## a-In54Se29S17
ML-r2SCAN+rVV10 results
remark: a learned potential made the glass
formation energy per atom: -0.47 eV/atom

## a-Hf0.61La0.39O1.313N0.328
ML-r2SCAN+rVV10 results
remark: a learned potential made the glass
formation energy per atom: -3.32 eV/atom

## amorphous 61ZnO–14.6La2O3–17.1ZrO2–7.3Lu2O3 (mol%)
ML-r2SCAN+rVV10 results
remark: a learned potential made the glass
formation energy per atom: -2.76 eV/atom

## amorphous Ag36Se45Te19
ML-r2SCAN+rVV10 results
remark: a learned potential made the glass
formation energy per atom: 0.00 eV/atom

## amorphous Sc36Hf34Ta30 oxide
ML-r2SCAN+rVV10 results
remark: a learned potential made the glass
formation energy per atom: -3.52 eV/atom

## a-Sn0.58B0.42O1.193N0.398
ML-r2SCAN+rVV10 results
remark: a learned potential made the glass
formation energy per atom: -1.56 eV/atom

## amorphous 72.6MgO–27.4Ta2O5 (mol%)
ML-r2SCAN+rVV10 results
remark: a learned potential made the glass
formation energy per atom: -3.03 eV/atom

## amorphous 94.7TiO2–5.3P2O5 (mol%)
ML-r2SCAN+rVV10 results
remark: a learned potential made the glass
formation energy per atom: -3.19 eV/atom

## amorphous Ti57Si32La11 oxide
ML-r2SCAN+rVV10 results
remark: a learned potential made the glass
formation energy per atom: -3.25 eV/atom

## a-Ta79H21
ML-DFT (r2SCAN) results
remark: a learned potential made the glass
formation energy per atom: 0.01 eV/atom

## a-Si21S37Te19Se23
ML-r2SCAN+rVV10 results
remark: a learned potential made the glass
formation energy per atom: -0.35 eV/atom

## amorphous 58Al2O3–25B2O3–17Y2O3 (mol%)
ML-r2SCAN+rVV10 results
remark: a learned potential made the glass
formation energy per atom: -3.18 eV/atom

## a-Si39H43B18 (2.712 g/cc)
ML-r2SCAN+rVV10 results
remark: a learned potential made the glass
formation energy per atom: 0.29 eV/atom

## amorphous Ga62Ta16Te15Zn7 oxide
ML-r2SCAN+rVV10 results
remark: a learned potential made the glass
formation energy per atom: -2.08 eV/atom

## amorphous B75Ba25 oxide
ML-r2SCAN+rVV10 results
remark: a learned potential made the glass
formation energy per atom: -2.79 eV/atom

## amorphous 42SiO2–40ZnO–18ZrO2 (mol%)
ML-r2SCAN+rVV10 results
remark: a learned potential made the glass
formation energy per atom: -2.66 eV/atom